Learned estimates of DFT results (not calculations).

ML-r2SCAN+U+rVV10 run on B2 Cl2 F6 Ge1 in P-1, triclinic (remark: without LO-TO splitting) finished: highest-frequency Γ mode without LO–TO splitting = 1286 1/cm
ML-r2SCAN+rVV10 run on Ag1 Ga1 Sn1 Te4 in I-4, tetragonal (remark: without LO-TO splitting) finished: highest-frequency Γ mode without LO–TO splitting = 209 1/cm
ML-HSE06 run on O4 Pb1 Rb4 in P-1, triclinic (remark: without LO-TO splitting) finished: highest-frequency Γ mode without LO–TO splitting = 574 1/cm
ML-r²SCAN run on Ba1 N4 Zn1 Zr2 in Cmcm, orthorhombic (remark: without LO-TO splitting) finished: highest-frequency Γ mode without LO–TO splitting = 749 1/cm
ML-r²SCAN run on CsK2Ga9 in I-4m2 (remark: without LO-TO splitting) finished: highest-frequency Γ mode without LO–TO splitting = 274 1/cm
ML-r²SCAN run on Fe1 N2 Y1 in P3121, trigonal (remark: without LO-TO splitting) finished: highest-frequency Γ mode without LO–TO splitting = 745 1/cm
ML-r2SCANh run on B1 Se1 in Cmc21, orthorhombic (remark: without LO-TO splitting) finished: highest-frequency Γ mode without LO–TO splitting = 937 1/cm
ML-HSEsol run on Ba2 Se1 Te1 in R3m, rhombohedral (remark: without LO-TO splitting) finished: highest-frequency Γ mode without LO–TO splitting = 129 1/cm
ML-r²SCAN run on CuSe3Br in Pmna (remark: without LO-TO splitting) finished: highest-frequency Γ mode without LO–TO splitting = 270 1/cm
ML-r2SCAN0 run on Fe1 Te4 Zn3 in I-42m, tetragonal (remark: without LO-TO splitting) finished: highest-frequency Γ mode without LO–TO splitting = 202 1/cm
ML-r²SCAN run on Er1 Pt3 in Pm-3m, cubic (remark: without LO-TO splitting) finished: highest-frequency Γ mode without LO–TO splitting = 167 1/cm
ML-r²SCAN run on Pt1 Si1 Sr1 in Pnna, orthorhombic (remark: without LO-TO splitting) finished: highest-frequency Γ mode without LO–TO splitting = 384 1/cm
ML-r²SCAN run on Ac2GaSbO7 in P-1 (remark: without LO-TO splitting) finished: highest-frequency Γ mode without LO–TO splitting = 734 1/cm
ML-HSEsol run on Cl2 Li1 Mg1 in C2/m, monoclinic (remark: without LO-TO splitting) finished: highest-frequency Γ mode without LO–TO splitting = 362 1/cm
ML-r²SCAN run on TiMoRu10 in P312 (remark: without LO-TO splitting) finished: highest-frequency Γ mode without LO–TO splitting = 266 1/cm
ML-r²SCAN run on SrAl14Tl9Ga7Pb2O39 in Cm (remark: without LO-TO splitting) finished: highest-frequency Γ mode without LO–TO splitting = 934 1/cm